## Sr$_{4}$Er$_{2}$Ta$_{2}$PbCO$_{15}$ (R$\bar{3}$)
ML-r2SCAN meta-GGA results
remark: 4f moments left out
net magnetic moment: 0.000 μB per atom

## Pd$_{3}$Sn(100)/YScO$_{3}$(001) stack
ML-r2SCAN+rVV10 results
shortest distance across: 2.15 Å

## CsBaWReO$_{8}$ (P2/c)
ML-r2SCAN meta-GGA results
Young's modulus: 35.5 GPa

## Y$_{16}$Sc$_{8}$Ni$_{3}$Rh$_{6}$C$_{3}$ (P4mm)
ML-r2SCAN meta-GGA results
highest plasma frequency: 2.03 eV